Machine-learning estimates, not calculations

compound & space group & system & theory & result \\
\hline
tetragonal ZrO2 & - & Be on interstitial sites in the +2 charge state & ML-predicted HSE06 & migration barrier 1.13 eV \\
ZnTe & F-43m & Zr on the Zn site paired with a Zn vacancy [-2], zinc-blende & ML-HSE06 & migration enthalpy 1.62 eV \\
GaP & F-43m & interstitial Ru diffusion, zinc-blende, charge 0 & ML-predicted r2SCAN & migration barrier 0.89 eV \\
ZnSe & F-43m & Nb_Zn bound to a nearest-neighbour Zn vacancy, q = +1, zinc-blende & ML-estimated HSE06 & long-range migration barrier 1.74 eV \\
CaF2 & - & Sn on interstitial sites in charge state 0, fluorite-type & surrogate HSE06 & activation energy for migration 0.76 eV \\
GeO2 & P42/mnm & niobium migration by the interstitial mechanism, rutile, charge +1 & ML-r2SCAN & migration barrier 1.78 eV \\
Al2O3 & R-3c & Sc migration by the interstitial mechanism, corundum, charge +3 & ML-estimated r2SCAN & rate-limiting migration barrier 3.61 eV \\
silicon & - & I(i) in charge state -1 & ML-r2SCAN & kinetic barrier to long-range diffusion 1.25 eV \\
zinc-blende GaSb & - & +1 state of Zr atom at an interstitial site & ML-HSE06 & migration barrier 1.83 eV \\
rock-salt TiC & - & P_Ti + V_Ti complex & ML-estimated r2SCAN & migration energy 4.83 eV \\
garnet Y3Al5O12 & - & Se_O with a neighbouring V_O in charge state 0 & ML-estimated r2SCAN & migration barrier 3.54 eV \\
wurtzite GaN & - & Ge atom at an interstitial site carrying total charge 0 & surrogate r2SCAN & activation energy for migration 1.03 eV \\
hexagonal La2O3 & - & +1 state of the I_O–V_O complex & surrogate r2SCAN & migration barrier 2.8 eV \\
Si3N4 & - & Mn on interstitial sites in charge state +1, β-phase & ML-predicted r2SCAN & long-range migration barrier 0.21 eV \\
In0.5Ga0.5As, with In and Ga in alternate (001) planes (the real alloy is mostly random) & - & +2 state of Nb on interstitial sites & ML-predicted HSE06 & migration energy 1.23 eV \\
AlAs & - & mobile interstitial Sb with charge -1, zinc-blende & ML-r2SCAN & activation energy for migration 1.08 eV \\
4H-SiC & - & W on interstitial sites carrying total charge +4 & estimated r2SCAN & migration barrier 2.26 eV \\
CdTe & F-43m & Mo migration by the interstitial mechanism, zinc-blende, charge 0 & estimated r2SCAN & long-range migration barrier 0.81 eV \\
MgO & Fm-3m & interstitial C atoms [+2], rock-salt & estimated HSE06 & migration energy 1.87 eV \\
In2O3 & Ia-3 & Ag_i in charge state +2, bixbyite & estimated r2SCAN & rate-limiting migration barrier 0.78 eV \\
MoS2 & P63/mmc & interstitial Ni atoms in the +1 charge state, bulk 2H & estimated r2SCAN & migration enthalpy 0.68 eV \\
Ga2O3 & C2/m & Ga-site Nb with an adjacent Ga vacancy [-1], β-phase & surrogate r2SCAN & energy barrier for diffusion (excluding formation) 2.37 eV \\
YOF & - & interstitially diffusing Ca with charge +2, rhombohedral & ML-predicted r2SCAN & activation energy for migration 1.92 eV \\